Surrogate-model predictions

| Crystal | Symmetry | Case | Functional | Remark | Result |
|---|---|---|---|---|---|
| HfSiO4 | I41/amd | In on Hf's site next to Zn on Hf's site | ML-predicted HSE06 | shallow levels aren't counted | 0/-1 transition level relative to the CBM (downward) 6.52 eV |
| wurtzite GaN | - | Be_i defect immediately neighbouring Ni at an interstitial site | ML-HSE06 | shallow levels aren't counted | ε(+2/0) measured down from the conduction band edge 0.2 eV |
| wurtzite AlN | - | nearest-neighbor pair of a Ti_Al substitution and a Cl_N substitution | ML-predicted HSE06 | shallow levels aren't counted | CBM-referenced depth of ε(+1/0) 0.5 eV |
| θ-Al2O3 | - | silicon replacing an oxygen atom next to a Cr_i interstitial | ML-predicted HSE06 | shallow levels aren't counted | depth of the 0/-1 level below the CBM 1.6 eV |
| diamond cubic Si | Fd-3m | As on Si's site next to Pd on Si's site | ML-estimated HSE06 | shallow levels aren't counted | depth of the 0/-1 level below the CBM 0.12 eV |
| zinc-blende GaAs | - | interstitial F beside Y at a Ga site | ML-HSE06 | shallow levels aren't counted | E_C − ε(+1/-1) 1.17 eV |
| polar orthorhombic HfO2 | Pca21 | one Si atom in place of a host Hf atom next to one Mn atom in place of a host Hf atom | ML-predicted HSE06 | shallow levels aren't counted | depth of the -1/-2 level below the CBM 2.96 eV |
| anatase O$_{2}$Ti | - | pair made of an interstitial H atom and an interstitial vanadium atom | ML-HSE06 | shallow levels aren't counted | E$_{c}$ − ε(4+/3+) 1.05 eV |
| monoclinic ZrO2 | - | silicon at an oxygen site next to a fluorine atom at an interstitial site | estimated HSE06 | shallow levels aren't counted | charge transition level (0/-1) below the conduction band minimum 1.96 eV |
| 4H-SiC | - | nearest-neighbour configuration of substitutional Mg on the Si site and the Mn interstitial | surrogate HSE06 | shallow levels aren't counted | transition level below conduction band (+2/+1) 3.04 eV |
| rutile SnO2 | - | Si substituting for Sn with the Al-on-Sn substitution as its nearest neighbour | ML-estimated HSE06 | shallow levels aren't counted | ε(0/-1) measured down from the conduction band edge 1.64 eV |
| alpha-quartz SiO2 | P3221 | extra, interstitial potassium atom beside a copper atom at an interstitial site | ML-estimated HSE06 | shallow levels aren't counted | transition level below conduction band (+2/0) 3.35 eV |
| β-Si3N4 | P63/m | 1NN complex of Re occupying one Si site with a vacancy left by a missing N atom | surrogate HSE06 | shallow levels aren't counted | transition level below conduction band (-1/-2) 1.53 eV |
| Hf0.5Zr0.5O2 in hafnia's polar orthorhombic form, with Hf and Zr in alternate (001) planes | - | nearest-neighbour pair of the La-on-Zr substitution and the Ga-on-Hf substitution | ML-predicted HSE06 | shallow levels aren't counted | -2/-4 transition level relative to the CBM (downward) 0.13 eV |
| C | Fd-3m | 1NN complex of substitutional Y on the C site with the Sc_C substitutional defect | estimated HSE06 | shallow levels aren't counted | +1/0 level below the conduction band minimum 3.56 eV |
| B4 ZnO | - | complex of a V_O vacancy and an extra, interstitial nickel atom | ML-HSE06 | shallow levels aren't counted | charge transition level (+4/+3) below the conduction band minimum 2.43 eV |